{"formula": "IrAs2", "sg": "Fdd2", "xc": "ML-HSE06", "reflectance below the gap": 0.367}
{"formula": "rhombohedral BaCuNa3Se22Sn11", "sg": "R3m, #160", "xc": "ML-r2SCAN", "resistivity times mean free path along worst axis [×10⁻¹⁶ Ω m²]": 115}
{"formula": "cubic La3NSi", "sg": "Pm-3m, #221", "xc": "ML-r2SCAN", "volume [Å³/atom]": 25.1}
{"formula": "BiMgO(AsO4)", "sg": "P-1", "xc": "ML-r2SCAN", "elastic constant (C12) [GPa]": 37}
{"formula": "orthorhombic Ni-Ir-Ga compound NiIr3Ga", "sg": "Cmmm, #65", "xc": "ML-r2SCAN", "spin polarisation at Fermi level [%]": -8}
{"formula": "hexagonal N7Si4SrY", "sg": "P63mc, #186", "xc": "ML-r2SCAN", "largest harvesting figure [GPa]": 0.30}
{"formula": "Hf3ZrO8", "sg": "P1", "case": "F on O's site", "xc": "ML-r2SCAN with HSE06 band edges", "remark": "further charges may be stable", "transition level below conduction band (+1/0) [eV]": 0.58}
{"formula": "trigonal NiPPtY3Zn3", "sg": "P3m1, #156", "xc": "ML-r2SCAN", "sunlight absorbed by an opaque piece [%]": 43.6}
{"formula": "AuTi15O32", "sg": "I-42m", "xc": "ML-r2SCAN", "volume [Å³/atom]": 11.4}
{"formula": "AgH2Ta3O9", "sg": "P-1", "xc": "ML-HSE06", "estimated band gap with spin-orbit coupling [eV]": 3.67}
{"formula": "YLuReBiO8", "sg": "C2/c", "xc": "ML-r2SCAN", "mean phonon frequency [cm-1]": 336}
{"formula": "tetragonal Lu-Ni-Ga compound LuNi2Ga2", "sg": "I4/mmm, #139", "xc": "ML-r2SCAN", "states at the Fermi level [per eV per atom]": 0.592}
{"formula": "RbK(BH4)2", "sg": "R-3m", "xc": "ML-r2SCAN", "electron mass (in the ab plane) [m_e]": 0.71}
{"formula": "orthorhombic germanium disulphide", "sg": "Pbcn, #60", "xc": "ML-r2SCAN", "mean phonon frequency [cm-1]": 235}
{"formula": "CrCo2GaC", "sg": "P4/mmm", "xc": "ML-r2SCAN", "permittivity at 633 nm (ε2)": 19.1}
{"formula": "CaSnF6 (01-12) [R-3] deposited on NbFeSb (100) [F-43m]", "xc": "ML-r2SCAN+rVV10 with HSE06 band edges", "conduction offset (film less substrate) [eV]": 0.51}